{"formula": "monoclinic Na2H2V2O7·6H2O", "sg": "C2/c", "case": "(010) surface", "xc": "ML-r2SCAN+rVV10", "ionization potential [eV]": 6.70}
{"formula": "a-S70Ge22As8", "xc": "ML-DFT-HSE06", "remark": "a learned potential made the glass", "estimated bandgap without tail states [eV]": 3.12}
{"formula": "spinel zinc aluminum selenide", "case": "(111) surface, from the bulk band edges", "xc": "ML-DFT-r2SCAN", "ionization potential [eV]": 6.40}
{"formula": "InAs0.25P0.75/Cd0.125Mg0.875S on Hg0.125Mg0.875S(001)", "xc": "ML-HSE06+SOC", "remark": "this method failed a lab check", "valence band lineup (InAs0.25P0.75 measured from Cd0.125Mg0.875S) [eV]": 2.15}
{"formula": "ScSnTaO6", "sg": "P42nm", "xc": "ML-DFT-r2SCAN", "remark": "without LO-TO splitting", "highest phonon wavenumber at q = 0 (without LO–TO splitting) [1/cm]": 818}
{"formula": "Pnma SrZrO3(001) on I-42d CuGaS2(110)", "xc": "ML-r2SCAN+rVV10 with HSE06 band edges", "valence band lineup (SrZrO3 measured from CuGaS2) [eV]": -2.58}
{"formula": "orthorhombic Pt2V5TaZr6C8", "sg": "Cmcm", "xc": "ML-DFT-r2SCAN", "ρ(300 K) [μΩ-cm]": 50}
{"formula": "junction between PbHfO3 and KNbO3, coherently strained to (001)-oriented CaTiO3", "xc": "an ML model of a dielectric-dependent hybrid+SOC", "remark": "this method failed a lab check", "conduction band lineup (KNbO3 measured from PbHfO3) [eV]": -0.98}